Estimated by a model fitted to DFT

Within estimated r2SCAN, Co_i in charge state +2 in In0.5Ga0.5As, with In and Ga in alternate (001) planes (the real alloy is mostly random) is found to have a migration barrier of 0.45 eV.